Read every value below as a machine-learned estimate of what the stated method would give, not as a calculation or measurement. Some random noise has been added.

The table lists the ML-r2SCAN segregation energy (best interface site versus semiconductor bulk, negative values favour pile-up) for substitutional Zn at an interface site in the NbNi3/Si(111) stack (remark: an idealized interface) as about -1.57 eV.
For the Nb_i defect in the first coordination shell of a single Ga atom replacing C in diamond, the ML-HSE06 association energy (energy released on pairing, with all species neutral) is 4.98 eV.
With exchange and correlation described by ML-HSE06, the neutral-state binding energy for MgO with one Zn atom in an interstitial position sitting right next to an extra Ni atom between lattice sites is 2.29 eV.
Checked the ML-r2SCAN minimum segregation energy (interface minus semiconductor interior, at the most favourable site) for Se on the Ge sublattice at the boundary between Ge(110) and a film of YNi (remark: an idealized interface) and got about -3.1 eV.
The short answer is that the ML-r2SCAN bulk-to-interface transfer energy (dopant energy at the best interface site minus that in the semiconductor) for the TaIr3/Si(001) interface with a single O interstitial (remark: an idealized interface) is -0.6 eV.
